Machine-learning estimates, not calculations

When a film of Gd2BiO2(103) on Th2N2Te(101) is calculated with ML-r2SCAN+rVV10 (remark: this method failed a lab check: work of separation), the interface separation energy is 1.02 J/m².
We ran ML-r2SCAN+rVV10 on a film of Co2FeAl(100) on Cu2HgSiTe4(001) (remark: this method failed a lab check: work of separation) and found that its interface separation energy is 2.37 J/m².